Surrogate-model predictions

cubic Mo (110) with a cubic RhSi (100) overlayer | ML-predicted r2SCAN+rVV10 | ideal work of separation 4.27 J/m2
cubic HfC (100) with a tetragonal NbGa3 (101) overlayer | ML-predicted r2SCAN+rVV10 | ideal work of separation 2.19 J/m2
cubic PrHg (110) with a cubic Cu (100) overlayer | ML-predicted r2SCAN+rVV10 | ideal work of separation 2.42 J/m2
tetragonal FeF2 (001) with a tetragonal V5Si3 (100) overlayer | ML-predicted r2SCAN+rVV10 (remark: this method failed a lab check: work of separation) | ideal work of separation 2.75 J/m2
trigonal Si3N4 (10-10) with a hexagonal NbN (10-11) overlayer | ML-predicted r2SCAN+rVV10 (remark: this method failed a lab check: work of separation) | ideal work of separation 3.21 J/m2
orthorhombic Pd2B (110) with a hexagonal Hf5Ge3 (10-11) overlayer | ML-predicted r2SCAN+rVV10 | ideal work of separation 3.68 J/m2
cubic Pd (110) with a hexagonal Hf5Ge3 (0001) overlayer | ML-predicted r2SCAN+rVV10 | ideal work of separation 5.49 J/m2
W2C (101)/Ce (111) interface | ML-predicted r2SCAN+rVV10 (remark: this method has passed no lab check, and failed one on pairs that react) | ideal work of separation 3.98 J/m2
rhombohedral Sr2NBr (10-14) with a hexagonal WSe2 (0001) overlayer | ML-predicted r2SCAN+rVV10 | ideal work of separation 0.48 J/m2
hexagonal Zr5Si3 (10-10) with a cubic YMg (100) overlayer | ML-predicted r2SCAN+rVV10 | ideal work of separation 2.62 J/m2
tetragonal ZnGeP2 (100) with an orthorhombic MoO3 (100) overlayer | ML-predicted r2SCAN+rVV10 | ideal work of separation 0.72 J/m2
rhombohedral NiCl2 (0001) with a cubic SrS (100) overlayer | ML-predicted r2SCAN+rVV10 | ideal work of separation 0.31 J/m2